A fitted model's guesses for known or invented materials.

With an ML model of a dielectric-dependent hybrid + SOC, we obtain for the SrGeO3/NaSbO3 heterojunction grown on Ba0.5Sr0.5TiO3(001) (remark: this method failed a lab check) a conduction band lineup (second layer measured from the first layer) of 0.06 eV. Calculations on the β-AlGaO3/β-Ga2O3 heterojunction grown on β-Al1.25Ga0.75O3(010) with an ML model of a dielectric-dependent hybrid + SOC (remark: this method failed a lab check) yield a conduction band lineup (second layer measured from the first layer) of -1.18 eV.